## ReB26N27 in Cm
ML-r2SCAN+rVV10 results
effective mass (holes): 2.93 mₑ

## CuAgBa2S2F2 in P2_1/c, No. 14
ML-r²SCAN results
effective mass (holes): 1.48 mₑ

## Sn9Sr2Ba4Se16O8 in R-3m, No. 166
ML-r2SCAN, averaged at 300 K, over all directions results
direction-averaged hole mass: 1.37 mₑ

## C2H12FSb6O3P in Cm, No. 8
ML-r2SCAN+rVV10 results
effective mass (holes): 0.84 mₑ

## SrBa2Te3 in P-3m1, No. 164
ML-r2SCAN+rVV10 results
effective mass (holes): 0.69 mₑ

## ordered Hg0.25Cd0.75Cl2 in P2/c, No. 13
ML-r2SCAN+rVV10 results
effective mass (holes): 2.69 mₑ

## NaKSO4 in Pc, No. 7
ML-r2SCAN+rVV10 results
effective mass (holes): 12.0 mₑ

## RbSiTe3Au3 in Cc, No. 9
ML-r2SCAN+rVV10 results
effective mass (holes): 0.65 mₑ

## Tl2La2ZrS6 in C2/m
ML-r2SCAN+rVV10 results
effective mass (holes): 0.55 mₑ

## InNaGe2O6 pyroxene
ML-r²SCAN results
effective mass (holes): 4.2 mₑ

## GaMg6NaO8 in P4/mmm, No. 123
ML-r2SCAN+rVV10 results
effective mass (holes): 1.41 mₑ

## TlNaFrF5 in C2/c, No. 15
ML-r²SCAN results
effective mass (holes): 8.7 mₑ

## ZnRa3O4 in I4mm, No. 107
ML-r²SCAN results
effective mass (holes): 1.28 mₑ

## Dy3CdO2B2H8Br4F in P3, No. 143
ML-r2SCAN+rVV10, averaged at 300 K results
direction-averaged hole mass: 2.49 mₑ

## TcCsLiBr6 in P-31c, No. 163
ML-r2SCAN+rVV10 results
effective mass (holes): 9.9 mₑ

## ZnYKCl6 in P-31c, No. 163
ML-r2SCAN+rVV10 results
effective mass (holes): 9.6 mₑ

## Cu4GeS4 in P2_1/c, No. 14
ML-r²SCAN results
effective mass (holes): 1.06 mₑ

## delafossite-type CuNdO2
ML-r²SCAN results
effective mass (holes): 2.81 mₑ

## CaLiAsO4 in I-4
ML-r²SCAN results
effective mass (holes): 8.7 mₑ

## P18H36Br4N8O6Pt in P-1, No. 2
ML-r2SCAN+rVV10 results
effective mass (holes): 9.2 mₑ

## GaZnAgF6 in P-31c, No. 163
ML-r²SCAN results
effective mass (holes): 6.2 mₑ

## AgSb4F13 in P-1, No. 2
ML-r2SCAN+rVV10 results
effective mass (holes): 14.6 mₑ

## C15H13NO in Cc, No. 9
ML-r2SCAN+rVV10 results
effective mass (holes): 9.0 mₑ

## BaCdTe2 in Pnma
ML-r2SCAN+rVV10 results
effective mass (holes): 0.67 mₑ